Estimated by a model fitted to DFT

A Ni–Li defect pair (Ni_i–Li_i) in silicon-I was studied in ML-estimated HSE06 hybrid DFT, where its binding energy (isolated defects minus complex) for neutral defects equals 0.08 eV.
Within ML-HSE06 hybrid DFT, a vacancy–Na defect pair (VAs–NaB) in cubic boron arsenide is found to have a binding energy (isolated defects minus complex) for (Na_B-V_As)[-] formed from Na_B[-] + V_As[0] of 3.39 eV.
Within ML-estimated HSE06 hybrid DFT, a F–Li defect pair (F_i–Li_Ga) in beta-gallium(III) oxide (C2/m) is found to have a binding energy (isolated defects minus complex) for (Li_Ga-F_i)[2-] formed from Li_Ga[-] + F_i[-] of 0.61 eV.
Within estimated HSE06 hybrid DFT, a Ga–Be defect pair (GaSi–BeSi) in alpha-quartz silica is found to have a binding energy (isolated defects minus complex) for (Be_Si-Ga_Si)[3-] formed from Be_Si[2-] + Ga_Si[-] of -2.01 eV.